Estimated by a model fitted to DFT

formula	theory	remark	interfacial work of separation [J/m²]
V(100) [Im-3m] on YZn(100) [Pm-3m]	ML-predicted r²SCAN+rVV10	-	3.26
Fm-3m Rh2P(100) on R-3m RbLaO2(10-14)	ML-predicted r²SCAN+rVV10	this method failed a lab check: work of separation	1.35
C2/c LiTa3O8(010) on F-43m ScPdSb(110)	ML-predicted r²SCAN+rVV10	-	1.13
Sr3As4(010) [Fdd2] on AlP(100) [F-43m]	ML-predicted r²SCAN+rVV10	-	1.18
LaCuO3(01-12) [R-3c] on ZrGeTe4(010) [Cmc21]	ML-predicted r²SCAN+rVV10	this method failed a lab check: work of separation	0.95
CuAl2(101) [I4/mcm] on KH(100) [Fm-3m]	ML-predicted r²SCAN+rVV10	this method failed a lab check: work of separation	0.69
Sr2PdO3(101) [Immm] on NaInS2(10-11) [R-3m]	ML-predicted r²SCAN+rVV10	-	1.29
PtCoO2(0001) [R-3m] on InTe(110) [Fm-3m]	ML-predicted r²SCAN+rVV10	-	3.17
WSi2(110) [I4/mmm] on Co2FeSi(111) [Fm-3m]	ML-predicted r²SCAN+rVV10	-	4.61
RuAl(100) [Pm-3m] on ZnGa2O4(100) [Fd-3m]	ML-predicted r²SCAN+rVV10	this method failed a lab check: work of separation	3.1
ZrC(100) [Fm-3m] on NbB(010) [Cmcm]	ML-predicted r²SCAN+rVV10	-	5.54
Cu3Au(111) on a Cu2O(111) substrate	ML-predicted r²SCAN+rVV10	this method failed a lab check: a work of adhesion's change between two substrates	1.88
CoAl(110) [Pm-3m] on Nb(110) [Im-3m]	ML-predicted r²SCAN+rVV10	-	4.48
NiAs(10-11) [P63/mmc] on AgScO2(11-20) [R-3m]	ML-predicted r²SCAN+rVV10	this method failed a lab check: work of separation	0.94
Sr(001) on a TaC(001) substrate	ML-predicted r²SCAN+rVV10	this method has passed no lab check, and failed one on pairs that react	1.38
Au(111) on a Ta-ended Ta2AlC(0001) substrate	ML-predicted r²SCAN+rVV10	this method has passed no lab check, and failed one on pairs that react	3.98